junction between InP and InxAl1−xSb (x = 0.8125) on In0.25Al0.75Sb(001)
functional: ML-HSE06 + SOC
remark: this method failed a lab check
band offset CBM(In0.8125Al0.1875Sb) − CBM(InP): 0.59 eV

SrNi2Ag3As3 (strontium nickel silver arsenide) (I4/mmm, tetragonal)
functional: ML-r2SCAN
incompressibility: 89 GPa

LaS on AlP(001)
functional: ML-r²SCAN with HSE06 band edges
remark: this method failed a lab check
Schottky barrier Φ_n: 0.71 eV

junction between InxGa1−xAs (x = 0.25) and InxAl1−xAs (x = 0.4375) on GaAs(001)
functional: ML-HSE06 + SOC
remark: this method failed a lab check
band offset VBM(In0.25Ga0.75As) − VBM(In0.4375Al0.5625As): 0.26 eV

KAgSn2Br6 (Pmn21)
functional: ML-r²SCAN+rVV10
CBM effective mass: 0.65 m_e

fcc Cu(100) on an α-Pt2Si(112) substrate
functional: ML-r²SCAN+rVV10
remark: this method failed a lab check
work of separation: 3.22 J/m²

AlO (Pnnm)
functional: ML-r²SCAN+rVV10, quasi-harmonic to first order
r2SCAN-calculated average linear thermal expansivity at T = 300 K: 7.4 ppm/°C

P2O5 (C2), at 300 K
functional: ML-r2SCAN
isotopically pure κ_ph: 6.6 W/m·K

Cu2CdGeTe2Se2 (Fmm2), C on Se's site
functional: ML-r²SCAN+rVV10 with HSE06 band edges
remark: further charges may be stable
(-/0) acceptor level above the valence band: 0.12 eV

TiSb2 in contact with Si(110), with segregated Pd
functional: ML-r2SCAN
interfacial energy per unit area (γ_int): 0.59 J/m²

BeZnSe2 (beryllium zinc selenide) (Pmmn, orthorhombic), calculated at 300 K
functional: ML-r²SCAN+rVV10
isotopically pure κ_ph: 12.7 W/m·K

monoclinic HgCdO2(11-1)/orthorhombic Pb3O4(110)
functional: ML-r²SCAN+rVV10 with HSE06 band edges
band offset VBM(HgCdO2) − VBM(Pb3O4): -0.30 eV